compound	space group	functional	result
Lu₃Al₄Ga₂Au₃	P4/mmm, no. 123	ML-DFT (r2SCAN)	bulk modulus 102 GPa
MgSr₂Te₃	Cc, no. 9	ML-DFT (r2SCAN)	electronic permittivity by r2SCAN 5.2